Estimates, from a fitted model

Columns: ML-estimated C_44 [GPa]; ML-estimated Debye temperature [K]
Cd0.97Zn0.03O, 51, 342
ZrPt4, 104, 266
Cs2Sm2HgS2Cl6, 8.7, 161
NbVC, 89, 523
KCaF3 fluoroperovskite (Pm-3m), 20.0, 419
Pt(SO4)2, 35.8, 307
RbCsCl2, 5.6, 165
Ca2.99Mg0.01Fe1.96Al0.04Ge3O12, 70, 601
Sr3Sb2CuO9, 43.9, 403
FeAlAu2, 65, 211
PdGe0.5Ga0.5, 51, 245
Ho0.95Ca0.05, 24.3, 180
ordered Li1.5Na0.5CrO4, 25.3, 423
CaTeCl6, 9.0, 171
InCu, 40.1, 253
Sr(BrO3)2, 17.0, 257
Tl3AsO3, 10.4, 139
Pd0.15Ir0.85, 196, 381
CoCuPd, 82, 331
AuCoNi, 76, 287
K2PdBr6, 8.9, 142